According to ML-r2SCAN+rVV10, β-NaFeO2-type LiGaO2(010) with a Mg(0001) overlayer (remark: this method failed a lab check) has a W_sep of 1.4 J/m².
At the ML-r2SCAN+rVV10 level, M′-fergusonite-type YTaO4(−111) with an Ag(111) overlayer (remark: this method failed a lab check) shows a W_sep of 0.6 J/m².
At the ML-r2SCAN+rVV10 level, C40-type NbSi2(0001) with a Pd(111) overlayer (remark: this method failed a lab check) shows a W_sep of 4.8 J/m².
At the ML-r2SCAN+rVV10 level, Pb(001) on BiOCl(001) (matlockite structure) (remark: this method failed a lab check) shows a W_sep of 0.3 J/m².
According to ML-r2SCAN+rVV10, SiO2(100) (rutile type) with a V(110) overlayer (remark: this method failed a lab check) has a W_sep of 1.4 J/m².
According to ML-r2SCAN+rVV10, C-terminated tungsten carbide-type MoC(0001) with a Ni(111) overlayer (remark: this method failed a lab check) has a W_sep of 5.9 J/m².
At the ML-r2SCAN+rVV10 level, V-terminated cubic perovskite-type SrVO3(001) with a Ti(0001) overlayer (remark: this method failed a lab check) shows a W_sep of 4.6 J/m².
According to ML-r2SCAN+rVV10, rock salt-type NaF(001) with a Cr(110) overlayer (remark: this method failed a lab check) has a W_sep of 0.4 J/m².
According to ML-r2SCAN+rVV10, V-terminated cubic perovskite-type SrVO3(001) with an Os(0001) overlayer (remark: this method failed a lab check) has a W_sep of 2.3 J/m².
At the ML-r2SCAN+rVV10 level, wurtzite-type AlN(10−10) with a Fe(110) overlayer (remark: this method failed a lab check) shows a W_sep of 2.8 J/m².
At the ML-r2SCAN+rVV10 level, zircon-type HfSiO4(101) with a TiAl(101) overlayer (remark: this method failed a lab check) shows a W_sep of 1.6 J/m².
At the ML-r2SCAN+rVV10 level, C(0001) (graphite type) with an Ir(001) overlayer (remark: this method failed a lab check) shows a W_sep of 0.6 J/m².